* tetragonal HfMn4Al3 [P4/mmm, No. 123]: ML-DFT (r2SCAN) opaque-surface solar absorptance α_sol 42.9 %